Calculated results with some random noise added

Q: What does approximate HSE06 give for the Ta_Hf substitutional defect adjacent to Sr substituting for Hf in polar orthorhombic HfO2 (remark: the host may rearrange around Sr_Hf–Ta_Hf(+2); the host may rearrange around Sr_Hf(+2))?
A: The binding energy for E_F pinned at the host's own trapped hole's level is -0.39 eV.

Q: What does approximate HSE06 give for S on C's site next to a vacancy of Si in 4H-SiC (remark: S_C–v_Si can rearrange into a lower defect; v_Si(-4) may not be converged; v_Si can rearrange into a lower defect)?
A: The binding energy when E_F lies at the conduction band's bottom is 5.13 eV.

Task: estimate the approximate HSE06 result for a complex of the Zn-on-Al substitution and a single Y atom replacing Al at nearest-neighbour separation in wurtzite AlN.
Answer: energy released by the reaction Y_Al(0) + Zn_Al(+1) → Y_Al–Zn_Al(+1) 0.62 eV

Task: estimate the approximate HSE06 result for the 1NN complex of the C_O substitutional defect with substitutional Al on the Zr site in Hf0.5Zr0.5O2 in hafnia's polar orthorhombic form, with Hf and Zr in alternate (001) planes.
Answer: stabilization energy of the pair in Al_Zr(-1) + C_O(-2) → Al_Zr–C_O(-3) -0.72 eV

Task: estimate the approximate HSE06 result for a complex of the Si-on-Ga substitution and the As_N substitutional defect at nearest-neighbour separation in wurtzite GaN [P63mc].
Answer: binding energy, neutral complex from neutral partners 0.42 eV

Task: estimate the approximate HSE06 result for the nearest-neighbour pair of the C_O substitutional defect and C at a site normally held by Si in alpha-quartz SiO2 [P3221] (remark: C_O–C_Si(-2) has rearranged away from the named sites; some electrons of C_Si(-2) may be the host's own; the host may rearrange around C_Si(-2)).
Answer: binding energy at E_F = the conduction band's bottom 1.2 eV